Machine-learning estimates, not calculations

Task: estimate the estimated r2SCAN+rVV10 result for bcc Nb (110) on top of zircon-type HfSiO₄ (101) (remark: this method failed a lab check: work of separation).
Answer: work of separation (WoS) 2 J/m²

Q: What does estimated r2SCAN+rVV10 give for cubic NdB₆ (111) on top of hexagonal FeSn (0001)?
A: The work of separation (WoS) is 2.5 J/m².

Task: estimate the estimated r2SCAN+rVV10 result for cubic Laves phase PrPt₂ (111) on top of rhombohedral Al₂O₃ (0001) (remark: this method failed a lab check: work of separation).
Answer: work of separation (WoS) 2.5 J/m²

Task: estimate the estimated r2SCAN+rVV10 result for orthorhombic CuTe (001) on top of monoclinic NbTe₂ (201̄).
Answer: work of separation (WoS) 0.3 J/m²

Task: estimate the estimated r2SCAN+rVV10 result for 1T'-MoTe₂ (001) on top of cubic InAs (110) (remark: this method failed a lab check: work of separation).
Answer: work of separation (WoS) 0.3 J/m²

Task: estimate the estimated r2SCAN+rVV10 result for cubic CaSe (100) on top of monoclinic Zn₂V₂O₇ (110).
Answer: work of separation (WoS) 0.7 J/m²

Q: What does estimated r2SCAN+rVV10 give for β-Mo₂N (101) on top of fcc Al (100)?
A: The work of separation (WoS) is 3.9 J/m².

Task: estimate the estimated r2SCAN+rVV10 result for Pm-3m TmMg(100) on Fm-3m Ni(111).
Answer: work of separation (WoS) 3.6 J/m²